Surrogate-model predictions

- h-BN [P63/mmc], C on B's site next to In on B's site: ML-predicted hybrid DFT (HSE06) E_bind for (C_B–In_B)^{×} formed from C_B^{×} + In_B^{×} (energy released on pairing) 0.62 eV
- zinc-blende SZn [F-43m], Si_Zn–Si_Zn: ML-predicted hybrid DFT (HSE06) E_bind for (Si_Zn–Si_Zn)^{••••} formed from Si_Zn^{••} + Si_Zn^{••} (energy released on pairing) -1.64 eV